formula	space group	case	functional	remark	result
I41/a BaWO4(001) on Fm-3m SnTe(100)	-	-	ML-r2SCAN+rVV10	this method failed a lab check	ideal work of separation (W_sep) 0.4 J/m2
orthorhombic Ge11Te8S3	Pccn, no. 56	-	ML-r2SCAN and r2SCAN+rVV10	-	static relative permittivity 70
cubic ordered In0.75Al0.25Sb	P-43m, no. 215	Li_{i}, defect formation energy minimized over growth conditions	ML-r2SCAN+rVV10 with HSE06 band edges	further charges may be stable	defect formation energy with E_F halfway between the VBM and CBM 0.2 eV
monoclinic LaSiH2BrN2	Pc, no. 7	-	ML-r2SCAN+rVV10	-	effective mass (holes) 2.0 mₑ